| Formula | Theory | Gibbs energy of GB segregation [eV] |
|---|---|---|
| Zr in Au at 850 K | ML-r²SCAN | -0.18 |